Ge4Rh3Si20 (10-14) (space group R3c) / ML-DFT-r2SCAN / work function 4.82 eV